Surrogate-model predictions

[ML-estimated hybrid DFT (HSE06)] ZB AsGa, (C_Ga–Cl_i) defect complex (remark: shallow levels aren't counted): transition level above valence band (+1/0) = 0.43 eV
[ML-predicted hybrid DFT (HSE06)] TeZn (F-43m, cubic), (Be_i–Mn_i) defect complex: binding energy (positive if they attract) (between neutral defects) = 0.55 eV
[surrogate hybrid DFT (HSE06)] wurtzite GaN (P6_3mc, hexagonal), (Se_N–Y_Ga) defect complex: binding energy (positive if they attract) (Se_N(+1) + Y_Ga(0) → Se_N–Y_Ga(+1)) = -0.18 eV
[estimated hybrid DFT (HSE06)] zinc-blende InP (F-43m, cubic), (Ca_In–Ta_In) defect complex: binding energy (positive if they attract) (Ca_In(-1) + Ta_In(+2) → Ca_In–Ta_In(+1)) = 0.63 eV